Compound & Space group & Theory & Result \\
\hline
C22H22Cl2CuN2O8S2 & P-1 & ML-r2SCAN+rVV10 & hole mass 13.7 m_e \\
amorphous S₄₁Se₃₄Sb₂₅ & - & an ML model of a learned potential & density 4.13 g/cm³ \\